Estimates from a network trained on simulations.

When LiAcUO5 in C2/c is calculated with ML-DFT (r2SCAN), the low-frequency dielectric constant is 15.4.